Estimated by a model fitted to DFT

compound; space group; case; theory; remark; result
GaN; -; tellurium–lithium defect pair (Te(N)–Li(i)); surrogate HSE06; -; association energy for neutral pair from neutral constituents (isolated defects minus complex) -0.18 eV
hexagonal La2O3; -; barium–hydrogen defect pair (Ba(La)–H(i)); surrogate HSE06; shallow levels aren't counted; donor level (0/+) below Ec 4.69 eV
alpha-quartz SiO2; P3221; Y on Si's site next to interstitial O; ML-predicted HSE06; -; association energy for Y(Si)^{×} + O(i)^{•} ⇌ (Y(Si)-O(i))^{•} (isolated defects minus complex) 2.17 eV
hafnon (HfSiO4); -; aluminum–sodium defect pair (AlSi–NaSi); estimated HSE06; shallow levels aren't counted; double donor level (+/2+) above Ev 0.24 eV
InGaZnO4; P2/m; scandium–vacancy defect pair (ScZn–VO), an ordered alloy; surrogate HSE06; shallow levels aren't counted; transition level (+/3+) above Ev 2.23 eV
alpha-Al2O3; -; hafnium–phosphorus defect pair (HfAl–PO); surrogate HSE06; -; association energy for EF at midgap (isolated defects minus complex) 1.02 eV
monoclinic HfO2; P21/c; fluorine–copper defect pair (F(O)–Cu(i)); surrogate HSE06; -; association energy for F(O)^{•} + Cu(i)′ ⇌ (F(O)-Cu(i))^{×} (isolated defects minus complex) 0.63 eV
rhombohedral LaAlO3; R-3c; Re on La's site next to interstitial N; ML-HSE06; -; association energy for Re(La)^{••••} + N(i)^{••} ⇌ (Re(La)-N(i))^{••••••} (isolated defects minus complex) -0.62 eV
TiO2; I41/amd; germanium hopping between interstitial positions, anatase, +2 charge state; ML-estimated r2SCAN; -; migration barrier 1.06 eV
YF3; Pnma; strontium hopping between interstitial positions, orthorhombic, +2 charge state; ML-estimated HSE06; -; migration barrier 1.6 eV
InP; -; rhenium–carbon defect pair (Re(In)–C(i)); ML-estimated HSE06; -; association energy for EF at midgap (isolated defects minus complex) 1.14 eV
c-BN; -; pair made of a substitutional Sb impurity at the B site and a substitutional Zn impurity at the B site; estimated HSE06; -; association energy for Sb(B)^{••} + Zn(B)′ ⇌ (Sb(B)-Zn(B))^{•} (isolated defects minus complex) 1.39 eV
monoclinic ZrO2; P21/c; Be on Zr's site next to interstitial O; ML-estimated HSE06; -; association energy for Be(Zr)′′ + O(i)′′ ⇌ (Be(Zr)-O(i))′′′′ (isolated defects minus complex) -0.22 eV
ZnS; F-43m; Mo migration by the interstitial mechanism, zinc-blende, charge +2; ML-estimated r2SCAN; -; migration barrier 1.01 eV
Si; -; palladium–oxygen defect pair (Pd(Si)–O(i)); ML-predicted HSE06; shallow levels aren't counted; acceptor level (-/0) above Ev 0.94 eV
AlAs; -; potassium–vacancy defect pair (KAl–VAl); ML-predicted HSE06; shallow levels aren't counted; triple acceptor level (3-/2-) above Ev 1.55 eV
bixbyite In2O3; -; carbon–lithium defect pair (C(O)–Li(i)); surrogate HSE06; -; association energy for C(O)^{••} + Li(i)^{•} + 3 e⁻ ⇌ (C(O)-Li(i))^{×} (isolated defects minus complex) 0.14 eV
4H-SiC; -; silicon–chlorine defect pair (Si(C)–Cl(i)); ML-HSE06; shallow levels aren't counted; transition level (-/+) above Ev 2.6 eV
cuprite Cu2O; -; beryllium–manganese defect pair (Be(Cu)–Mn(i)); estimated HSE06; -; association energy for EF at the VBM (isolated defects minus complex) -0.6 eV
bixbyite Sc2O3; -; antimony–chromium defect pair (Sb(Sc)–Cr(i)); ML-HSE06; -; association energy for EF at midgap (isolated defects minus complex) -0.41 eV
GaP; -; niobium–oxygen defect pair (NbGa–OP); surrogate HSE06; shallow levels aren't counted; acceptor level (-/0) above Ev 1.54 eV
MgO; Fm-3m; C on O's site next to Ca on Mg's site; ML-predicted HSE06; -; association energy for C(O)′′ + Ca(Mg)^{×} ⇌ (C(O)-Ca(Mg))′′ (isolated defects minus complex) 0.21 eV
wurtzite BeO; P63mc; nitrogen–hydrogen defect pair (N(O)–H(i)); ML-HSE06; -; association energy for EF at midgap (isolated defects minus complex) 3.11 eV
CaF2; Fm-3m; Cr migration by the interstitial mechanism, fluorite-type, charge +2; estimated r2SCAN; -; migration barrier 1.57 eV